# Output of a DFT surrogate for known or invented materials

With ML-DD-RSH-CAM, we obtain for a substitutional In impurity at the Cd site (In_Cd) in CdHg₂CaTe₄ in I-42m (remark: further charges may be stable) a (+/0) donor level above the valence band of 1.52 eV.

With an ML model of the study of a defect (r2SCAN, against HSE06's band edges), we obtain for a N interstitial (Nᵢ) in magnesium zirconate (MgZrO₃) in R3c (remark: further charges may be stable) a defect formation energy at mid-gap under the most favorable growth conditions of 5.73 eV.

Calculations on V_Na migration in MoNa₄S₂O₉ in P1 (ion charge: 1, path: the easiest) with ML-HSE06 on a learned potential's paths yield an E_mig of 0.45 eV.

With ML-r2SCAN+rVV10, we obtain for CrAl₇Rb₂₄F₄₈ in P321 a shear modulus G of 15.6 GPa.

Calculations on a substitutional F impurity at the S site (F_S) in Pd₂RbS₃ in R-3m with ML-r2SCAN with HSE06 band edges (remark: further charges may be stable) yield a (+/0) donor level above the valence band of 0.81 eV.

With ML-r2SCAN+rVV10, we obtain for Zn (0001) deposited on Sr-terminated SrZrO₃ (101) (orthorhombic perovskite structure) (remark: this method failed a lab check) a W_sep of 0.88 J m-2.

With ML-r2SCAN+rVV10, we obtain for a-TaScOxNy (Ta:Sc = 52:48, O:N = 51:49) (remark: a learned potential made the glass) a per-atom formation energy of -2.50 eV/atom.

With ML-r2SCAN+rVV10, we obtain for Ga4BiSb9Te6 in Ama2 (remark: without LO-TO splitting) a highest Γ-point phonon frequency of 224 cm-1.

Calculations on Pt alloyed with Tc (T = 750 K) with ML-DFT-r2SCAN yield a Gibbs free energy of grain boundary segregation of 0.02 eV.

With ML-HSE06 + spin-orbit coupling, we obtain for Al₀.₁₂₅Ga₀.₈₇₅As₀.₈₁₂₅P₀.₁₈₇₅/GaAsP (P fraction 0.6875), strained to GaAs (110) (remark: this method failed a lab check) a conduction-band offset (GaAs₀.₃₁₂₅P₀.₆₈₇₅ minus Al₀.₁₂₅Ga₀.₈₇₅As₀.₈₁₂₅P₀.₁₈₇₅) of 0.03 eV.

Calculations on a Be₃CdSe₄(001) slab in P-4m2 (from the bulk band edges) with ML-r2SCAN+rVV10 yield an ionisation energy of 4.68 eV.

With ML-r2SCAN+rVV10, we obtain for a neutral O vacancy in Li2ZrTeO6 in R3 (O-rich) a defect formation enthalpy ΔH_f of 3.28 eV.

Calculations on a NiLi₂KO₂(001) slab in I4/mmm (from the bulk band edges) with ML-DFT-r2SCAN yield an ionisation energy of 1.72 eV.

With ML-DFT-r2SCAN, we obtain for the (001) surface of NiTiMoO6 in Cm a γ_surf of 0.71 J m-2.

With ML-DFT (LDA), we obtain for Pt₁₆Ti₆Ge₇ in Fm-3m a bulk elastic modulus of 227 GPa.

With ML-r2SCAN+rVV10, we obtain for Zn (0001) deposited on C-terminated WC (0001) (tungsten carbide structure) (remark: this method failed a lab check) a W_sep of 2.67 J m-2.